Learned estimates of DFT results for materials that may not exist (not simulated directly)

Calculations on a (11-20)-oriented NaZnN surface (No. 194) with ML-r2SCAN meta-GGA yield a specific surface energy of 0.9 J m-2.
With ML-r2SCAN meta-GGA, we obtain for HfSi on Ga2AsSb(001) an interfacial energy σ of 1.0 J m-2.
Calculations on paired Mo-on-W and W-on-Mo antisites in WMoS4 (No. 35) (charge: 0) with ML-r2SCAN+rVV10 yield an energy required to interchange two atoms on nearby lattice sites of 0.0 eV.
With ML-r2SCAN with hybrid band edges, we obtain for a 4H-SiC channel with an a-Al0.9La0.1O1.5 dielectric (remark: a learned potential made the glass; this method failed a lab check) a conduction band lineup (Al0.9La0.1O1.5 measured from 4H-SiC) of 1.1 eV.
Calculations on SmNiSb (No. 194) with ML-r2SCAN meta-GGA yield an electrical resistivity at 300 K of 42 μΩ·cm.
Calculations on melt-quenched amorphous 47.6HfO2–33.3GeO2–10.1Al2O3–8.9Lu2O3 (mol%) with ML-r2SCAN meta-GGA (remark: a learned potential made the glass) yield an ε(0) of 13.
With ML-r2SCAN meta-GGA, we obtain for SmFeAl4 (No. 11) a Drude plasma frequency of 2.3 eV.
With ML-DFT (PBEsol), we obtain for a (310)-oriented La3Nb2N6 surface (No. 227) a vacuum work function of 2.5 eV.
With ML-r2SCAN meta-GGA, we obtain for a neutral O vacancy in SrSnO3 (P-1) (O-rich) a defect formation enthalpy ΔHf of 3.7 eV.
Calculations on Al15Sn8SbO32 (P1) with ML-r2SCAN meta-GGA yield an ε∞ (r2SCAN) of 3.6.
With ML-r2SCAN+rVV10, we obtain for C12H14Cl2N2Pb (No. 14) a hole effective mass of 2.4 m_e.
Calculations on amorphous Ge46As20Se20Te14 with an ML model of a learned potential yield a volumetric mass density of 4.9 g/cm³.